Approximate values from a learned model for known or invented materials (not first-principles results):

Task: estimate the ML-DFT-r2SCAN result for SrPd2P4 in Fddd.
Answer: visible light transmittance of a 10 nm film 37.6 %

Q: What does ML-DFT-r2SCAN give for InZn2Au in Pmmn?
A: The visible light transmittance of a 10 nm film is 13.0 %.

Q: What does ML-DFT-r2SCAN give for Pd4YLa2Ge3 in P-4m2?
A: The visible light transmittance of a 10 nm film is 34.3 %.

Task: estimate the ML-DFT-r2SCAN result for GaNb2Sb in P6_3/mmc.
Answer: visible light transmittance of a 10 nm film 24.0 %

Task: estimate the ML-r2SCAN+rVV10 result for BiPd5S2 in I4/mmm.
Answer: visible light transmittance of a 10 nm film 23.4 %

Task: estimate the ML-DFT-r2SCAN result for PdYSr2Ba in P4/mmm.
Answer: visible light transmittance of a 10 nm film 42.5 %

Q: What does ML-DFT-r2SCAN give for Ru2In3Be6La2 in P6_3mc?
A: The visible light transmittance of a 10 nm film is 24.3 %.

Task: estimate the ML-DFT-r2SCAN result for Cu4Bi3Sb4O2 in I4/mmm.
Answer: visible light transmittance of a 10 nm film 20.0 %

Task: estimate the ML-DFT-r2SCAN result for Ni4LaGe2 in Cmmm.
Answer: visible light transmittance of a 10 nm film 29.7 %

Task: estimate the ML-DFT-r2SCAN result for SrMg3Zn12SiAg18 in P4/mmm.
Answer: visible light transmittance of a 10 nm film 28.4 %

Task: estimate the ML-DFT-r2SCAN result for Y7Zn3Ga9Si2Ni4 in F-43m.
Answer: visible light transmittance of a 10 nm film 20.8 %

Q: What does ML-DFT-r2SCAN give for Al3CoPd in Pnma?
A: The visible light transmittance of a 10 nm film is 32.8 %.